Calculated results with some random noise added

Task: estimate the approximate HSE06 result for the Ge_Al-Zr_Al pair in wurtzite AlN in P63mc (remark: the host may rearrange around Ge_Al–Zr_Al(-2)).
Answer: complex binding energy for total charge -2 1.38 eV